Estimated by a model fitted to DFT

* R3m BaTiO3(11-20)/Pm-3m KZnF3(110) interface: ML-predicted r²SCAN+rVV10 work of separation 2.2 J/m²
* Pm-3m TiRe(110)/I41/a AgTcO4(001) interface: ML-predicted r²SCAN+rVV10 (remark: this method failed a lab check: work of separation) work of separation 3.72 J/m²
* P4/mmm CoPt(001)/P63mc ZnO(10-10) interface: ML-predicted r²SCAN+rVV10 (remark: this method failed a lab check: work of separation) work of separation 2 J/m²
* Fm-3m Rh(100)/Fm-3m RbCl(100) interface: ML-predicted r²SCAN+rVV10 (remark: this method failed a lab check: work of separation) work of separation 0.48 J/m²
* P21/m TaS3(10-2)/F-43m NdPdBi(100) interface: ML-predicted r²SCAN+rVV10 (remark: this method failed a lab check: work of separation) work of separation 1.02 J/m²
* P4/mbm Hf3Si2(110)/P-3m1 MgBr2(0001) interface: ML-predicted r²SCAN+rVV10 (remark: this method failed a lab check: work of separation) work of separation 0.48 J/m²
* P6/mmm ScB2(11-20)/P-3m1 MgI2(0001) interface: ML-predicted r²SCAN+rVV10 (remark: this method failed a lab check: work of separation) work of separation 0.4 J/m²
* I4/mmm Pt2Si(100) on I41md TaAs(001): ML-predicted r²SCAN+rVV10 work of separation 4.11 J/m²
* Pm-3m ZrIr3(111)/Pmmn Cu3Sn(100) interface: ML-predicted r²SCAN+rVV10 work of separation 3.85 J/m²
* Pm-3m TmIn3(100)/P63/mmc C(0001) interface: ML-predicted r²SCAN+rVV10 work of separation 0.76 J/m²
* Fm-3m ScS(100)/Fd-3m Si(110) interface: ML-predicted r²SCAN+rVV10 (remark: this method failed a lab check: work of separation) work of separation 1.73 J/m²
* I4/mmm In(101)/Fm-3m NiSi2(111) interface: ML-predicted r²SCAN+rVV10 work of separation 1.3 J/m²
* I4/mmm MoSi2(110)/P63/mmc TlInS2(0001) interface: ML-predicted r²SCAN+rVV10 (remark: this method failed a lab check: work of separation) work of separation 0.86 J/m²
* I4/mmm TiAl3(101)/Im-3m Nb(100) interface: ML-predicted r²SCAN+rVV10 work of separation 3.8 J/m²
* Pm-3m ScPt3(110) on Pm-3m BaMoO3(100): ML-predicted r²SCAN+rVV10 work of separation 2.33 J/m²
* P42/mnm Ti2N(110)/P42/mnm MgF2(100) interface: ML-predicted r²SCAN+rVV10 (remark: this method failed a lab check: work of separation) work of separation 1.14 J/m²